Surrogate-model predictions

Task: estimate the surrogate HSE06 result for B on Zn's site next to Ga on Zn's site in zincite (ZnO).
Answer: association energy (neutral defects, isolated defects minus complex) -0.47 eV

Q: What does surrogate HSE06 give for La on Al's site next to Li on Al's site in alpha-Al2O3 (space group R-3c) (remark: shallow levels aren't counted)?
A: The (2+/+) charge transition level below the CBM is 7.82 eV.